Estimates, from a fitted model

# ML-estimated fundamental band gap [eV]; ML-estimated dielectric constant
RbMgS3Sb: 2.4 12
LiGa₀.₉₁In₀.₀₉Te₂: 2.0 9
Ba₂GdAlTe₅: 1.5 15
NH₄CdBr₃: 4.1 7.0
NiO6F2: 2.0 5.1
K2CdAg4S4: 1.9 12
CaSe1.8S0.2: 1.9 11
Mo0.8W0.2S2: 2.0 12